Machine-learning estimates, not calculations

According to ML-estimated r2SCAN+rVV10, a Sc (0001) coating on MnP-structured NiGe (111) (remark: this method has passed no lab check, and failed one on pairs that react) has a work of separation W$_{sep}$ of 3.48 J/m^2.

According to ML-estimated r2SCAN+rVV10, fcc Cu (111) grown on rhombohedral AgInO$_{2}$ (01$\bar{1}$2) (remark: this method failed a lab check: work of separation) has a work of separation W$_{sep}$ of 1.51 J/m^2.

According to ML-estimated r2SCAN+rVV10, antifluorite Mg$_{2}$Si (111) grown on TiO$_{2}$ (100) (P4$_{2}$/mnm) has a work of separation W$_{sep}$ of 1.02 J/m^2.

At the ML-estimated r2SCAN+rVV10 level, η′-Cu$_{6}$Sn$_{5}$ (110) grown on AlB2-type YSi$_{2}$ (10$\bar{1}$1) shows a work of separation W$_{sep}$ of 1.65 J/m^2.

According to ML-estimated r2SCAN+rVV10, TiSi$_{2}$ (021) (Cmcm) grown on cubic BaF$_{2}$ (110) (remark: this method failed a lab check: work of separation) has a work of separation W$_{sep}$ of 0.41 J/m^2.

According to ML-estimated r2SCAN+rVV10, tetragonal TiAl (001) grown on orthorhombic ZrPtGe (001) has a work of separation W$_{sep}$ of 4.37 J/m^2.

At the ML-estimated r2SCAN+rVV10 level, Pm-3m LuMg(110) on P21/m Ir4Si5(001) shows a work of separation W$_{sep}$ of 3.55 J/m^2.

According to ML-estimated r2SCAN+rVV10, I4/mcm Cr5B3(001) on C2/c LiTa3O8(110) (remark: this method failed a lab check: work of separation) has a work of separation W$_{sep}$ of 2.44 J/m^2.

According to ML-estimated r2SCAN+rVV10, a Be (0001) coating on La-terminated X1 oxyorthosilicate-structured La$_{2}$SiO$_{5}$ (010) (remark: this method failed a lab check: a work of adhesion's change between two substrates) has a work of separation W$_{sep}$ of 0.89 J/m^2.

At the ML-estimated r2SCAN+rVV10 level, I4/mcm Nb5Ge3(110) on I4/mmm Hf3Te2(001) shows a work of separation W$_{sep}$ of 1.23 J/m^2.

According to ML-estimated r2SCAN+rVV10, cubic Ir (111) grown on cubic Fe (110) has a work of separation W$_{sep}$ of 5.69 J/m^2.

According to ML-estimated r2SCAN+rVV10, rhombohedral Y$_{2}$C (0001) grown on rhombohedral MoB$_{2}$ (10$\bar{1}$1) has a work of separation W$_{sep}$ of 3.37 J/m^2.

According to ML-estimated r2SCAN+rVV10, C15 NdMg$_{2}$ (100) grown on orthorhombic PtSi (100) has a work of separation W$_{sep}$ of 3.14 J/m^2.

At the ML-estimated r2SCAN+rVV10 level, cementite-type Cr$_{3}$C (001) grown on trigonal Co$_{2}$AlSi$_{2}$ (0001) shows a work of separation W$_{sep}$ of 4.75 J/m^2.

At the ML-estimated r2SCAN+rVV10 level, a Zn (0001) coating on anti-CdI2-structured Nb$_{2}$C (0001) (remark: this method has passed no lab check, and failed one on pairs that react) shows a work of separation W$_{sep}$ of 3.39 J/m^2.

At the ML-estimated r2SCAN+rVV10 level, cubic NaBr (100) grown on cubic CdSe (110) shows a work of separation W$_{sep}$ of 0.33 J/m^2.